Calculated results with some random noise added

approximate HSE06 gives N on O's site next to N on O's site in monoclinic ZrO2 a thermodynamic charge transition level (+2/+1) from the valence band of 2.87 eV.
approximate r2SCAN gives S migration by the interstitial mechanism in LiTaO3 (R3c) (rhombohedral, charge -2) (remark: In r2SCAN a form with the displaced host atom further from the guest, or the host further rearranged, lies up to 0.3 eV below the lowest compact form; The lowest form's or the saddle's largest moves, in the smaller cell and then in HSE06, add up to over 0.8 Å, so HSE06's value is less sure) a migration barrier (along [1 -1 -1]) of 0.82 eV.
approximate HSE06 gives tantalum in place of one hafnium atom next to a zirconium vacancy in Hf0.5Zr0.5O2 in hafnia's polar orthorhombic form, with Hf and Zr in alternate (001) planes (remark: the host may rearrange around Ta_Hf–v_Zr(0); Ta_Hf–v_Zr can rearrange into a lower defect; the host may rearrange around v_Zr(-1); v_Zr can rearrange into a lower defect) a complex binding energy, Ta_Hf(+1) + v_Zr(-1) → Ta_Hf–v_Zr(0) of 0.34 eV.
approximate HSE06 predicts that C substituting for Ga and C on the Ga sublattice side by side in wurtzite GaN (P63mc) has a transition level above valence band (+2/+1) of 2.81 eV.
approximate HSE06 gives the Si_C-C_i complex in 4H-SiC (remark: Si_C–C_i(+4) has rearranged away from the named sites; Si_C–C_i(+4) may not be converged) a binding energy of the pair in charge state +4 of 5.21 eV.
approximate HSE06 predicts that Mg on Hf's site next to a vacancy of O in monoclinic HfO2 (P21/c) (remark: the host may rearrange around Mg_Hf–v_O(+2)) has a +2/0 level relative to the VBM of 0.77 eV.
approximate HSE06 gives Ge at a site normally held by Al directly beside Hf occupying one Al site in α-Al2O3 (remark: some electrons of Ge_Al–Hf_Al(-4) may be the host's own; Ge_Al–Hf_Al(-4) may not be converged; the host may rearrange around Ge_Al–Hf_Al(-4); some electrons of Ge_Al(-3) may be the host's own; some electrons of Hf_Al(-2) may be the host's own) an equilibrium binding energy at the conduction band's bottom of 1.04 eV.
approximate r2SCAN predicts that the +1 state of substitutional F on the O sublattice diffusing with a O vacancy in rock-salt MgO (remark: At the highest saddle the closed shell isn't the lowest electronic state) has a migration barrier (in all three dimensions) of 4.28 eV.
approximate HSE06 predicts that S on O's site next to a vacancy of O in beta-Ga2O3 (C2/m) has a stabilization energy of the pair in S_O(0) + v_O(0) → S_O–v_O(0) of -0.37 eV.
approximate HSE06 gives Sn on the Ga sublattice paired with As on the Ga sublattice at nearest-neighbour distance in zinc-blende GaAs a transition level for +3/+2 relative to the VBM of 0.62 eV.
approximate HSE06 gives a nearest-neighbor pair of the Si vacancy and a Te atom occupying a Si site in Si-I a neutral complex dissociation energy of 2.64 eV.
approximate HSE06 predicts that an empty N lattice site in the first coordination shell of the Hf_Si substitutional defect in β-Si3N4 has a binding energy when E_F lies at mid-gap of 2.61 eV.